Estimates, from a fitted model

# ML-estimated bulk modulus K [gigapascals]; ML-estimated thermal conductivity [W/(m K)]
Li₂MgGeAu₂F₁₄, 30.3 1.3
TiTmInC, 115 22
NaInGe₁.₂Si₀.₈O₆, 105 4.1
Ag3RhI6O12, 43.9 0.79
CaNaSb, 33.2 2.2
RbFeI₃ (space group C2/c), 14.1 0.67
Ba₃Nb₀.₆Sb₀.₄MoO₈.₅, 69 1.2
Ba2GeO4, 74 2.2